Machine-learning estimates, not calculations

YSi2(10-11) (P6/mmm) on top of AuBr(001) (P4_2/ncm) / ML-predicted r2SCAN+rVV10 (remark: this method failed a lab check: work of separation) / work of interfacial separation 0.32 J/m^2
WC(10-10) (P-6m2) on top of Zr2InN(10-10) (P6_3/mmc) / ML-predicted r2SCAN+rVV10 / work of interfacial separation 2.53 J/m^2
Fe3Al(111) (Fm-3m) on top of Ru5Si3(010) (Pbam) / ML-predicted r2SCAN+rVV10 / work of interfacial separation 4.42 J/m^2
P6422 TaSi2(10-10) on Pm-3m LaZn(111) / ML-predicted r2SCAN+rVV10 / work of interfacial separation 2.91 J/m^2